# A fitted model's guesses for known or invented materials (not simulated directly)

When the (01-2) surface of RbNbS3 (P-1) (from the bulk band edges) is calculated with ML-hybrid DFT (HSE06), the E_vac − E_VBM is 5.72 eV. When a (112)-oriented NiBe3 surface (Immm, no. 71) is calculated with ML-DFT (r2SCAN), the E_surf is 2.29 J/m². We ran ML-DFT (r2SCAN) on beta-Ca3Al2N4 (at 300 K) and found that its lattice thermal conductivity without isotope scattering is 6.0 W m-1 K-1. We ran ML-r2SCAN with hybrid band edges on amorphous Ti3N4 on GaN (remark: a learned potential made the glass; this method failed a lab check) and found that its Ec(Ti3N4) - Ec(GaN) is -0.04 eV. We ran ML-DFT (r2SCAN) on SiAlON glass (33.2 at.% Si, 2.5 at.% Al, 52.7 at.% O and 11.6 at.% N) (remark: a learned potential made the glass) and found that its static dielectric constant is 4.72. When ZnMgTe2 (Pmc21) is calculated with ML-r2SCAN+rVV10, the electron effective mass is 0.185 m_e. We ran ML-r2SCAN+rVV10 on Ir(111)/Si-ended 312 MAX-type Ti3SiC2(0001) (remark: this method failed a lab check) and found that its W_sep is 4.67 J/m². When PbMgCr2O8 (P-3m1, no. 164) is calculated with ML-DFT (r2SCAN), the B0 is 71 GPa. We ran ML-r2SCAN+rVV10 on SrBe2I6 (Pnma, no. 62) and found that its estimated band gap is 4.07 eV. When a (301)-oriented Rh2CoAs surface (I4/mmm, no. 139) is calculated with ML-DFT (r2SCAN), the work function Φ is 4.62 eV. We ran ML-DFT (r2SCAN) on RhCu7Al6 (R-3m, no. 166) and found that its plasma frequency is 5.89 eV. When a Ni3Ge contact on ZnO(000-1) is calculated with ML-DFT (r2SCAN), the interface energy per unit area is 1.59 J/m². We ran ML-r2SCAN with HSE06's shift on amorphous Si61Al31Zn8 oxide (remark: a learned potential made the glass; this method failed a lab check) and found that its estimated Tauc-plot optical bandgap is 5.75 eV. When RbLaYTlTe4 (P-1) is calculated with ML-r2SCAN+D4, the κL (avg., isotopically pure, 300 K, r2SCAN-BTE) is 0.81 W m-1 K-1. When a cubic Ca(111)/cubic NiAl(110) stack is calculated with ML-r2SCAN+rVV10 (remark: this method failed a lab check), the W_sep is 2.09 J/m². When monolayer BiOI on Re(0001) is calculated with ML-r2SCAN+rVV10 with HSE06 band edges (remark: this method failed a lab check), the electron Schottky barrier is -0.63 eV. We ran ML-hybrid DFT (HSE06) on Rb2TeOF4 (Pnma) and found that its estimated band gap is 6.43 eV. We ran ML-r2SCAN+rVV10 on C16H18N2Zn (P-1) and found that its electron effective mass is 6.2 m_e. When amorphous As21In18Si61 is calculated with ML-r2SCAN with HSE06's shift (remark: a learned potential made the glass; this method failed a lab check), the estimated Tauc-plot optical bandgap is 1.03 eV. When Zr-B-Fe-Ni glass (7 at.% B, 6 at.% Fe and 6 at.% Ni, balance Zr) is calculated with ML-DFT (r2SCAN) (remark: a learned potential made the glass; the modulus is about 15% above a fully relaxed glass's), the Young's modulus is 70 GPa. When CrFe2SiC2 (Pmm2, no. 25) is calculated with ML-DFT (r2SCAN), the electron-phonon resistivity at 300 K is 51 uOhm cm. When Sc2SnTe4 (R-3m, no. 166) is calculated with ML-vdW-DF3-opt2, the estimated band gap is 0.33 eV. When Cs3AsSb2O6 (P-3m1) is calculated with ML-r2SCAN+rVV10, the κL (avg., isotopically pure, 300 K, r2SCAN-BTE) is 1.60 W m-1 K-1. When Li vacancy in Li2Ag4As2TeS7 (Pm) is calculated with ML-r2SCAN+rVV10 with HSE06 band edges (remark: further charges may be stable), the E(0/-) - E_VBM is 0.18 eV. We ran ML-hybrid DFT (HSE06) on Ga3AsS3 (Pmm2, no. 25) and found that its electronic dielectric constant is 6.27. We ran ML-r2SCAN+U on MnAl2Sb2O10 (C2/c, no. 15) and found that its effective hole mass is 2.75 m_e. When amorphous Ge54Si27Se8Te11 is calculated with ML-DFT (r2SCAN) (remark: a learned potential made the glass), the static dielectric constant is 19.3. We ran ML-r2SCAN+rVV10 on the (010) surface of Sr3La3Al2 (Cc) and found that its work function Φ is 2.74 eV. We ran ML-DFT (r2SCAN) on LiNiAlI6 (Ibam, no. 72) and found that its total (electronic + ionic) dielectric constant is 7.1. We ran ML-HSE06 + SOC on Hg0.1875Zn0.8125S0.125Te0.875/GaSb on GaSb(001) (remark: this method failed a lab check) and found that its Ec(GaSb) - Ec(Hg0.1875Zn0.8125S0.125Te0.875) is -0.11 eV. When ZnHf2O5 (Cmc2_1, no. 36) is calculated with ML-DFT (r2SCAN), the effective hole mass is 2.23 m_e. We ran ML-r2SCAN+rVV10 on tungsten hafnium magnesium lanthanum oxide glass (W0.28Hf0.28Mg0.24La0.2O1.94) (remark: a learned potential made the glass) and found that its Young's modulus is 84 GPa.